Approximate values: calculated results with some random noise added.

Using approximate r²SCAN, we find that the energy for Ga-site substitution in the seventh GaAs atomic plane with respect to the main interfacial site for boron sitting on gallium or indium sites where the In0.25Ga0.75As layer meets the underlying GaAs(001) (1.56 x 10^14 cm^-2) is 0.08 eV.
[approximate HSE06] The (+/0) level relative to the valence band maximum for an Y–Zr defect pair (Y(Hf)–Zr(Hf)) in hafnium oxide (HfO2) (Pca21, orthorhombic) is 0.44 eV.
Checked the approximate r²SCAN lowest energy found relative to the nearest-neighbour configuration for defects 3.21 Å apart in charge state +1 for a F–Ga defect pair (F(O)–Ga(Al)) in theta-alumina and got about -0.02 eV.
Approximate r2SCAN with HSE06 band edges hole barrier height for a Mg contact on Ga2AsSb(001) (remark: this method failed a lab check: a barrier's change between two contacts on one III–V crystal; this method failed a lab check: a barrier's change between two nitrides or other such compounds on Si or Ge): 0.8 eV.
In the approximate r2SCAN with HSE06 band edges description of NbGa3 on BP(001) (remark: this method failed its lab check), the hole barrier height is about 0.6 eV.
Within approximate dielectric-dependent hybrid + SOC, the valence-band offset (first layer minus the second layer) for the β-Al0.5In0.25Ga1.25O3–β-Al0.25In0.25Ga1.5O3 heterointerface, coherently strained to (001)-oriented β-Ga2O3 (remark: this method failed a lab check: barrier for holes) comes to about -0.2 eV.
Here the (0/-) level relative to the valence band maximum for a B–Zr defect pair (B(Al)–Zr(Al)) in 2H-aluminum nitride is given by approximate PBE0 as about 5.41 eV.
Approximate r2SCAN+rVV10 with HSE06 band edges | monolayer MgCl2 stacked on monolayer HfS2 | conduction-band offset (top layer minus the bottom layer) | about 3.0 eV
Turning to Ga-vacancy-assisted migration of Ga-site Zr in β-gallium oxide (2- charge state) (remark: r2SCAN's barrier changed by -0.36 eV from the smaller supercell to the larger, so it may not be converged in the cell's size), the approximate r²SCAN [0 1 0] migration barrier amounts to about 2.09 eV.
Here the E_b (isolated defects minus complex) for (Hf(Al)-Hf(Al))^{••} from Hf(Al)^{•} + Hf(Al)^{•} for Hf on Al's site next to Hf on Al's site in rhombohedral LaAlO3 (R-3c) is given by approximate r²SCAN as about -0.40 eV.
Approximate HSE06 puts the E_b (isolated defects minus complex) for neutral defects for a S–Sn defect pair (S(As)–Sn(In)) in CuAu-I ordered InGaAs2 (P-4m2, tetragonal, alloy in an ordered configuration) at -0.64 eV.
For a CoSi2 contact on Si(110), with interfacial F (remark: this method failed its lab check), the electron barrier height expected from approximate r2SCAN with HSE06 band edges is about 0.45 eV.
If approximate HSE06 is used for iron sitting on aluminum or gallium sites where the Al0.5Ga0.5As layer meets the underlying GaAs(001) (1.56 x 10^14 cm^-2), the resulting shift of the VBO and CBO (Al0.5Ga0.5As − GaAs) is about 0.0 eV.
When Bi on Si's site next to interstitial Ni in diamond cubic Si (Fd-3m) is treated with approximate HSE06, the E_b (isolated defects minus complex) for neutral defects is about -0.07 eV.
For Co interstitial migration in bulk 2H-tungsten diselenide (1+ charge state, unpaired electrons: 2), approximate HSE06 gives the migration energy for two-dimensional diffusion in the (0 0 1) plane as 0.44 eV.
Checked the approximate LDA (VASP, on a learned potential's structure, grain ang: 16, mesh ang: 48, relaxed ang: 10) E_seg per defect for a Σ19(331) grain boundary in Ir with Si in hole 1 and got -1.4 eV.
The entry for monolayer MoSSe stacked on monolayer MoS2 records the approximate r2SCAN+rVV10 with HSE06 band edges conduction-band offset (top layer minus the bottom layer) as 0.03 eV.
